Estimated by a model fitted to DFT

{"formula": "monoclinic HfO2", "case": "cobalt interstitial complexed with nitrogen on the oxygen site", "xc": "surrogate HSE", "remark": "shallow levels aren't counted", "(2+/+) defect level above the top of the valence band [eV]": 1.96}